# Output of a DFT surrogate for materials that may not exist

Calculations on SrSnO3/YInO3 on LSAT(001) with an ML model of a dielectric-dependent hybrid+SOC (remark: this method failed a lab check) yield a conduction band lineup (YInO$_{3}$ measured from SrSnO$_{3}$) of 1.12 eV.